Surrogate-model predictions

C (space group Fd-3m), nearest-neighbor pair of interstitial Mn and substitutional Ge on the C sublattice; ML-HSE06; stabilization energy of the pair in Ge_C(0) + Mn_i(0) → Ge_C–Mn_i(0) 0.57 eV
quartz-type GeO2, F atom occupying an O site beside a Br atom occupying an O site; ML-HSE06; binding energy (positive if they attract) (between neutral defects) 2.82 eV
4H-SiC, As on C's site next to N on C's site; ML-estimated HSE06; binding energy of the complex formed via As_C(+1) + N_C(+1) → As_C–N_C(+2) -0.39 eV
beta-Ga2O3 (space group C2/m), N on the O sublattice as a nearest neighbour of Al at a site normally held by Ga; surrogate HSE06; energy released by the reaction Al_Ga(0) + N_O(+1) → Al_Ga–N_O(+1) -0.15 eV